- Hf2Ta2O9/molybdenum diselenide monolayer insulator-semiconductor interface: ML-r²SCAN with hybrid band edges (remark: a learned potential made the glass; this method failed a lab check) ΔE_c (Hf2Ta2O9 minus MoSe2) 1.16 eV
- Rb3CaMg2F9 (P-3m1), F vacancy, in the growth that favours it most: ML-r²SCAN with HSE06 band edges (remark: further charges may be stable) ΔH_f (E_F = E_VBM + E_g/2) -1.12 eV